# ML estimates for known or invented materials (not first-principles results)

Within ML-DFT (r2SCAN), Ir3Si2H4 [P21/m] is found to have a predicted E_g of 0.0 eV.
tetragonal TaCs₂PN₄ [I-4, no. 82] was studied in ML-DFT (r2SCAN), where its effective mass of holes equals 1.5 m0.
Within ML-r2SCAN+rVV10 with HSE06 band edges, Se substituting for Sb in anti-La2O3-type Mg₃Sb₂ (in the growth regime where the defect forms most readily) (remark: further charges may be stable) is found to have a ΔH_f (E_F = E_VBM + E_g/2) of 0.3 eV.
trigonal SnPb₂Zr₄Sc₂C₄ [P3m1, no. 156] was studied in ML-DFT (r2SCAN), where its predicted E_g equals 0.0 eV.
Within ML-r2SCAN+rVV10 with HSE06 band edges, cubic AlSb (110) with a rhombohedral MgTiO₃ (10-14) overlayer is found to have a barrier height for holes going from MgTiO₃ to AlSb of -4.1 eV.
triclinic Pd₂Ni₁₃ (1 0 0) [P-1, no. 2] was studied in ML-DFT (r2SCAN), where its work function Φ equals 4.7 eV.
Within ML-hybrid DFT (HSE06), amorphous Si70Ti27La3 oxide (remark: a learned potential made the glass) is found to have a predicted energy gap including band tails of 4.8 eV.
the AlₓGa₁₋ₓP (x = 0.3125)–Ge heterointerface, pseudomorphic on GaAs₀.₇₅P₀.₂₅(110) was studied in ML-HSE06 with spin–orbit coupling (remark: this method failed a lab check), where its barrier height for holes going from Al₀.₃₁₂₅Ga₀.₆₈₇₅P to Ge equals -1.3 eV.